Estimates, from a fitted model

Columns: ML-estimated melting point [K]; ML-estimated linear thermal expansion coefficient [10⁻⁶/K]
In2La (P6_3/mmc): 1522 14.9
Zr0.9Bi0.1O1.9524: 2194 8.0
Br17Cs6La3Mg: 1002 33.6
Cl11KN2Si4: 397 27.3
K3YbCl6: 998 26.7
In1.9W5.4Re0.6O6: 1765 8.4
SrSn0.87Zr0.13O3: 2166 8.6
Tl4Ga2SnGe2S10: 913 15.1
Ge3La: 1374 15.0
GeSe3Tl2: 734 18.2
Cl13Sn2Tm3: 700 20.8
Fe0.3Cr1.7S3: 1548 9.9
Fe2Mg3O6: 1929 9.1
AlHg2KSe4: 944 22.3
Bi6Nb5: 1340 11.1
CCa2GaN: 1471 13.2